Estimated by a model fitted to DFT

Q: What does surrogate r2SCAN+rVV10 give for the Ba$_{2}$ZnN$_{2}$(001)/Cu$_{2}$ZnGeTe$_{4}$(001) interface?
A: The ideal work of separation (W$_{sep}$) is 1.5 J/m².

Task: estimate the surrogate r2SCAN+rVV10 result for the nickel monosilicide (001)/La$_{3}$TaO$_{7}$(110) interface (remark: this method failed a lab check: work of separation).
Answer: ideal work of separation (W$_{sep}$) 1.4 J/m²

Task: estimate the surrogate r2SCAN+rVV10 result for the dititanium nitride (110)/aluminum(110) interface.
Answer: ideal work of separation (W$_{sep}$) 3.5 J/m²

Q: What does surrogate r2SCAN+rVV10 give for the Hf$_{3}$Te$_{2}$(001)/boron suboxide (01$\bar{1}$2) interface (remark: this method failed a lab check: work of separation)?
A: The ideal work of separation (W$_{sep}$) is 0.9 J/m².

Q: What does surrogate r2SCAN+rVV10 give for the ditungsten carbide (111)/Zn$_{3}$Mo$_{2}$O$_{9}$(101) interface (remark: this method failed a lab check: work of separation)?
A: The ideal work of separation (W$_{sep}$) is 2 J/m².

Q: What does surrogate r2SCAN+rVV10 give for the LaMg$_{2}$(100)/vanadium nitride (100) interface?
A: The ideal work of separation (W$_{sep}$) is 1.6 J/m².

Q: What does surrogate r2SCAN+rVV10 give for the TmMg(100)/CuAu(110) interface?
A: The ideal work of separation (W$_{sep}$) is 3.3 J/m².

Task: estimate the surrogate r2SCAN+rVV10 result for the ytterbium(100)/FeNi$_{3}$(110) interface.
Answer: ideal work of separation (W$_{sep}$) 2.8 J/m²

Task: estimate the surrogate r2SCAN+rVV10 result for the CuMnAs(100)/hafnium(10$\bar{1}$1) interface.
Answer: ideal work of separation (W$_{sep}$) 3.4 J/m²

Q: What does surrogate r2SCAN+rVV10 give for R-3c InBO3(10-11) on P2/c ScNbO4(010)?
A: The ideal work of separation (W$_{sep}$) is 1.3 J/m².

Task: estimate the surrogate r2SCAN+rVV10 result for the copper(110)/indium bismuthide (001) interface.
Answer: ideal work of separation (W$_{sep}$) 1.5 J/m²

Task: estimate the surrogate r2SCAN+rVV10 result for Pmmn Cu3Ge(100) on Pm-3m AuZn(110).
Answer: ideal work of separation (W$_{sep}$) 2.3 J/m²

Q: What does surrogate r2SCAN+rVV10 give for Fd-3m SrPd2(111) on P-3m1 Ta2C(01-11)?
A: The ideal work of separation (W$_{sep}$) is 2.3 J/m².

Q: What does surrogate r2SCAN+rVV10 give for the rhodium(100)/molybdenum(111) interface?
A: The ideal work of separation (W$_{sep}$) is 5.1 J/m².

Task: estimate the surrogate r2SCAN+rVV10 result for the iridium(110)/Ca$_{3}$SnO(100) interface (remark: this method failed a lab check: work of separation).
Answer: ideal work of separation (W$_{sep}$) 2.1 J/m²

Task: estimate the surrogate r2SCAN+rVV10 result for the tantalum carbide (100)/magnesium tetraboride (101) interface (remark: this method failed a lab check: work of separation).
Answer: ideal work of separation (W$_{sep}$) 2.2 J/m²

Task: estimate the surrogate r2SCAN+rVV10 result for Pm-3m HfRu(111) on Pnma Sn2S3(101) (remark: this method failed a lab check: work of separation).
Answer: ideal work of separation (W$_{sep}$) 2.4 J/m²

Q: What does surrogate r2SCAN+rVV10 give for the cubic tantalum nitride (100)/lead(111) interface?
A: The ideal work of separation (W$_{sep}$) is 1.1 J/m².

Task: estimate the surrogate r2SCAN+rVV10 result for the terbium nitride (100)/Rb$_{2}$PtS$_{2}$(011) interface.
Answer: ideal work of separation (W$_{sep}$) 0.5 J/m²

Q: What does surrogate r2SCAN+rVV10 give for the bcc tungsten(110)/lithium hexafluorozirconate (10$\bar{1}$1) interface (remark: this method failed a lab check: work of separation)?
A: The ideal work of separation (W$_{sep}$) is 0.4 J/m².

Task: estimate the surrogate r2SCAN+rVV10 result for the zirconium disilicide (010)/AlGaN$_{2}$(110) [wurtzite (10-10)] interface (remark: this method failed a lab check: work of separation).
Answer: ideal work of separation (W$_{sep}$) 2.3 J/m²

Q: What does surrogate r2SCAN+rVV10 give for bismuth(0001) in contact with calcium oxide (110) (remark: this method failed a lab check: a work of adhesion's change between two substrates)?
A: The separation work is 0.6 J/m².

Task: estimate the surrogate r2SCAN+rVV10 result for Fm-3m Pd(100) on Pn-3m Cu2O(111) (remark: this method failed a lab check: work of separation).
Answer: ideal work of separation (W$_{sep}$) 2.2 J/m²

Q: What does surrogate r2SCAN+rVV10 give for the ZrW$_{2}$(110)/SrGa$_{4}$O$_{7}$(001) interface (remark: this method failed a lab check: work of separation)?
A: The ideal work of separation (W$_{sep}$) is 2.7 J/m².

Q: What does surrogate r2SCAN+rVV10 give for the Hf$_{3}$Te$_{2}$(001)/niobium(100) interface?
A: The ideal work of separation (W$_{sep}$) is 1.6 J/m².

Task: estimate the surrogate r2SCAN+rVV10 result for the chrome carbide (001)/ZrW$_{2}$(110) interface.
Answer: ideal work of separation (W$_{sep}$) 5 J/m²

Q: What does surrogate r2SCAN+rVV10 give for hafnium(0001) in contact with polar orthorhombic hafnia-type zirconia(110) (remark: this method failed a lab check: a work of adhesion's change between two substrates)?
A: The separation work is 2.4 J/m².

Task: estimate the surrogate r2SCAN+rVV10 result for the rubidium germanium iodide (100)/zinc indium selenide (100) interface.
Answer: ideal work of separation (W$_{sep}$) 0.6 J/m²

Task: estimate the surrogate r2SCAN+rVV10 result for the Ni$_{5}$Ge$_{3}$(110)/Mn$_{2}$Au(103) interface.
Answer: ideal work of separation (W$_{sep}$) 2.8 J/m²

Q: What does surrogate r2SCAN+rVV10 give for the Te$_{2}$SO$_{7}$(110)/aluminum tantalate (001) interface?
A: The ideal work of separation (W$_{sep}$) is 0.7 J/m².

Task: estimate the surrogate r2SCAN+rVV10 result for Fm-3m Cu(110) on Fm-3m HfB12(110).
Answer: ideal work of separation (W$_{sep}$) 4 J/m²

Q: What does surrogate r2SCAN+rVV10 give for R-3m RbLuO2(10-14) on Fd-3m Gd2Sn2O7(110)?
A: The ideal work of separation (W$_{sep}$) is 1.3 J/m².